Surrogate-model predictions for known or invented materials (not simulated directly):

| compound | method | remark | φBn [eV] |
|---|---|---|---|
| Pnma IrGe (001) on top of F-43m ZnS (110) | ML-r2SCAN+rVV10 with HSE06 band edges | this method failed a lab check | 1.7 |
| R-3m Bi (0001) on top of C2/c Y2MoO6 (110) | ML-r2SCAN+rVV10 with HSE06 band edges | this method failed a lab check | 0.3 |
| Ccce AuSn4 (110) on top of Fddd Ag2SO4 (001) | ML-r2SCAN+rVV10 with HSE06 band edges | this method failed a lab check | 1.3 |
| Pmmn Cu3Sn (100) on top of Fm-3m K2PdCl6 (111) | ML-r2SCAN+rVV10 with HSE06 band edges | this method failed a lab check | 0.3 |
| Fm-3m Cu (111) on top of P21/c ZnAs2 (010) | ML-r2SCAN+rVV10 with HSE06 band edges | this method failed a lab check | 0.5 |
| Fm-3m Al (111) on top of P3121 GeO2 (10-11) | ML-r2SCAN+rVV10 with HSE06 band edges | this method failed a lab check | 0.4 |
| P63/mcm Sc5Si3 (10-10) on top of I4/mmm CsAuCl3 (001) | ML-r2SCAN+rVV10 with HSE06 band edges | this method failed a lab check | 0.0 |
| P63/mmc Ti3Al(10-10) on Pmn21 Cu2ZnSiS4(010) | ML-r2SCAN+rVV10 with HSE06 band edges | this method failed a lab check | 1.4 |
| Pnma Cr3C2 (100) on top of F-43m ZnSe (110) | ML-r2SCAN+rVV10 with HSE06 band edges | this method failed a lab check | 0.5 |
| I4/mmm Gd2BiO2 (001) on top of Im-3 IrSb3 (110) | ML-r2SCAN+rVV10 with HSE06 band edges | this method failed a lab check; 4f levels left out | 0.8 |
| Fm-3m Al (111) on top of Cmcm SnSe (111) | ML-r2SCAN+rVV10 with HSE06 band edges | this method failed a lab check | 0.1 |
| P-3m1 PtSe2 (0001) on top of Fm-3m MgO (100) | ML-r2SCAN+rVV10 with HSE06 band edges | this method failed a lab check | 4.9 |
| P-62m Pd2Si (0001) on top of C2/m Ga2O3 (100) | ML-r2SCAN+rVV10 with HSE06 band edges | this method failed a lab check | 0.2 |
| Fm-3m ZrN (100) on top of P63/m Si3N4 (10-10) | ML-r2SCAN+rVV10 with HSE06 band edges | this method failed a lab check | 3.1 |
| R-3m PdCoO2 (01-12) on top of Pmn21 Cu2ZnSiS4 (110) | ML-r2SCAN+rVV10 with HSE06 band edges | this method failed a lab check | 1.8 |
| Cmcm ZrSi2(001) on Pa-3 MgSe2(100) | ML-r2SCAN+rVV10 with HSE06 band edges | this method failed a lab check | 1.7 |
| Fd-3m ZrMo2 (110) on top of R-3m GeSb2Te4 (0001) | ML-r2SCAN+rVV10 with HSE06 band edges | this method failed a lab check | 0.1 |
| Fd-3m TiW(100) [bcc (100)] on I41/amd YPO4(100) | ML-r2SCAN+rVV10 with HSE06 band edges | this method failed a lab check | 2.6 |
| Im-3m W(110) on 6H SiC(10-10) | ML-r2SCAN+rVV10 with HSE06 band edges | this method failed a lab check | 1.4 |
| I4/mcm V5Si3 (100) on top of P2/c GdTaO4 (001), coincidence cell 3 | ML-r2SCAN+rVV10 with HSE06 band edges | this method failed a lab check; 4f levels left out | 1.2 |
| Fm-3m Al (111) on top of P21 Te2O5 (001) | ML-r2SCAN+rVV10 with HSE06 band edges | this method failed a lab check | 0.5 |
| Fm-3m Cu (111) on top of F-43m InSb (100) | ML-r2SCAN+rVV10 with HSE06 band edges | this method failed a lab check | 0.0 |
| I41/amd MoB (001) on top of P-4m2 AlInP2 (112) [zincblende (110)] | ML-r2SCAN+rVV10 with HSE06 band edges | this method failed a lab check | 0.8 |
| P42/mnm RuO2 (110) on top of R-3m CuAlO2 (01-12) | ML-r2SCAN+rVV10 with HSE06 band edges | this method failed a lab check | 2.7 |
| I4/mcm V5Si3 (100) on top of Pnma SrV2O6 (100) | ML-r2SCAN+rVV10 with HSE06 band edges | this method failed a lab check | 0.5 |
| Fddd TiSi2 (010) on top of R-3 La4Ti3O12 (0001) | ML-r2SCAN+rVV10 with HSE06 band edges | this method failed a lab check | 0.5 |
| Fm-3m TiN (100) on top of F-43m GaAs (110) | ML-r2SCAN+rVV10 with HSE06 band edges | this method failed a lab check | 0.8 |
| Fm-3m Cu(110) on Pnma GeSe(001) | ML-r2SCAN+rVV10 with HSE06 band edges | this method failed a lab check | 0.8 |
| Fm-3m Th (110) on top of P-3m1 MgCl2 (0001) | ML-r2SCAN+rVV10 with HSE06 band edges | this method failed a lab check | 0.7 |
| Pm-3m FeRh (100) on top of Cmcm BaPdS2 (010) | ML-r2SCAN+rVV10 with HSE06 band edges | this method failed a lab check | 0.1 |
| Fd-3m Bi2Ir2Se7 (100) on top of P-3m1 Mg3Sb2 (10-11) | ML-r2SCAN+rVV10 with HSE06 band edges | this method failed a lab check | 0.6 |
| I4/mcm Co2B (110) on top of F-43m BAs (110) | ML-r2SCAN+rVV10 with HSE06 band edges | this method failed a lab check | 1.3 |